1. AuPd2PtSr (P4/nmm, No. 129): ML-r2SCAN ⟨ε_2^inter⟩ (800–2500 nm) 30.3
2. Hf3La2Sn3Y (Immm, No. 71): ML-r2SCAN ⟨ε_2^inter⟩ (800–2500 nm) 24.8